Surrogate-model predictions

compound & space group & system & method & result \\
\hline
polar orthorhombic HfO2 & - & first-neighbour pair formed by substitutional Si on the Hf site and the F_i defect & ML-estimated HSE06 & association energy for Si_Hf(-2) + F_i(-1) → Si_Hf–F_i(-3) 0.35 eV \\
theta-Al2O3 & - & Ga at a site normally held by Al directly beside substitutional Fe on the Al site & ML-predicted HSE06 & complex binding energy for total charge +1 -0.02 eV \\
4H-SiC & - & P_C-V_C pair & ML-HSE06 & binding energy for P_C(+1) + v_C(0) → P_C–v_C(+1) 0.73 eV \\
monoclinic ZrO2 & - & Ga_Zr-Cl_i complex & ML-estimated HSE06 & binding energy in the neutral charge state 2.66 eV \\
InGaZnO4 & P2/m & Se occupying one O site in the first coordination shell of one P atom in place of a host Ga atom, an ordered alloy & ML-HSE06 & stabilization energy of the pair in P_Ga(+2) + Se_O(+2) → P_Ga–Se_O(+4) -1.18 eV \\
wurtzite GaN & - & titanium in place of one gallium atom next to an extra, interstitial fluorine atom & ML-HSE06 & pair binding energy for a Fermi level at the valence band's top -0.01 eV \\
Hf0.5Zr0.5O2 in hafnia's polar orthorhombic form, with Hf and Zr in alternate (001) planes & - & one La atom in place of a host Zr atom directly beside a single F interstitial & ML-estimated HSE06 & binding energy (positive if they attract) (La_Zr(-1) + F_i(-1) → La_Zr–F_i(-2)) 0.46 eV \\
zinc-blende SiGe & F-43m & boron atom occupying a germanium site beside substitutional silver on the germanium sublattice, an ordered alloy & ML-predicted HSE06 & binding energy at E_F = mid-gap 0.12 eV \\
Si-I & - & first-neighbour pair formed by interstitial O and substitutional Pd on the Si site & ML-predicted HSE06 & stabilization energy of the pair in Pd_Si(0) + O_i(0) → Pd_Si–O_i(0) 0.57 eV \\
wurtzite AlN & - & complex of vanadium at an interstitial site and substitutional iron on the aluminum site & ML-estimated HSE06 & E$_{bind}$ for neutral defects (positive = bound) 2.52 eV \\
monoclinic Ga2O3 & - & Mo on Ga's site next to interstitial O & surrogate HSE06 & equilibrium binding energy at the host's own trapped hole's level -1.15 eV \\
C & Fd-3m & Ag_C-Sn_C complex & ML-HSE06 & binding energy with the Fermi level at mid-gap 3.34 eV \\
zinc-blende GaP & - & one Si atom in place of a host Ga atom as a nearest neighbour of In occupying one Ga site & ML-estimated HSE06 & binding energy evaluated at mid-gap 0.05 eV \\
α-quartz SiO2 & - & interstitial O atom and Mg occupying one Si site side by side & estimated HSE06 & charge-neutral pair binding energy 2.5 eV \\
hafnon (HfSiO4) & - & single Fe atom replacing Si with B at a site normally held by Si as its nearest neighbour & ML-estimated HSE06 & binding energy (attraction positive) for B_Si(-1) + Fe_Si(-2) → B_Si–Fe_Si(-3) -0.41 eV \\
litharge-type SnO & - & F at an interstitial site in the first coordination shell of a single Na atom replacing Sn & ML-HSE06 & pair binding energy at total charge -2 0.29 eV \\
orthorhombic Si2N2O & - & Ba on Si's site next to Fe on Si's site & ML-predicted HSE06 & complex binding energy, Ba_Si(-1) + Fe_Si(-1) → Ba_Si–Fe_Si(-2) 0.04 eV \\
CaF2 & Fm-3m & N on F's site next to interstitial H & ML-estimated HSE06 & binding energy (positive if they attract) (Fermi level at mid-gap) 3.3 eV \\
zinc-blende GaAs & F-43m & Co interstitial paired with a Li_i interstitial & surrogate HSE06 & complex binding energy, Co_i(+1) + Li_i(+1) → Co_i–Li_i(+2) -0.23 eV \\
beta-Si3N4 & P63/m & Mg_Si substitutional defect in the first coordination shell of the Zr_Si substitutional defect & estimated HSE06 & fixed-charge binding energy for Mg_Si(0) + Zr_Si(0) → Mg_Si–Zr_Si(0) 0.55 eV \\
h-BN & - & substitutional Cu impurity at the B site complexed with interstitial vanadium & ML-predicted hybrid DFT (HSE06) & E_b (positive if bound) for Cu_B^- + vanadium_i^2+ -> (Cu_B–vanadium_i)^+ 3.81 eV \\
rutile (TiO2) & - & Nb at a Ti site paired with a Se_O substitution & ML-estimated HSE06 & defect-pair binding energy for Nb_Ti(0) + Se_O(0) → Nb_Ti–Se_O(0) 0.01 eV \\
bixbyite In2O3 & - & C on O's site next to interstitial Co & estimated HSE06 & charge-conserving binding energy for C_O(+6) + Co_i(+2) → C_O–Co_i(+8) -3.36 eV \\